Estimated by a model fitted to DFT

θ-Al₂O₃ (C2/m), Be-In pair (Be_{Al}–In_{Al}) by estimated DFT-HSE06 => pairing energy (neutral defects, energy released on pairing) 0.11 eV
HfZrO4 (Pc), Ba on Hf's site next to interstitial H, an ordered alloy by estimated DFT-HSE06 (remark: shallow levels aren't counted) => (2+/1+) defect level above the top of the valence band 0.63 eV
Ga1 N1, B-Ni pair (B_{Ga}–Ni_{Ga}) by surrogate DFT-HSE06 => pairing energy (B_{Ga}⁰ + Ni_{Ga}¹⁺ → (B_{Ga}-Ni_{Ga})¹⁺, energy released on pairing) 0.3 eV
diamond cubic Si (Fd-3m), Cl on Si's site next to interstitial Ni by estimated DFT-HSE06 => pairing energy (Cl_{Si}⁰ + Niᵢ⁰ → (Cl_{Si}-Niᵢ)⁰, energy released on pairing) 0.58 eV